Estimates for ideal, clean interfaces

{"formula": "film of orthorhombic ZrPtGe (001) on monoclinic As2Te3 (100)", "xc": "estimated r2SCAN+rVV10", "remark": "this method failed a lab check: work of separation", "work of separation [J/m²]": 1.08}
{"formula": "film of hexagonal MoN (10-10) on CsCl-type NdCd (110)", "xc": "estimated r2SCAN+rVV10", "work of separation [J/m²]": 3}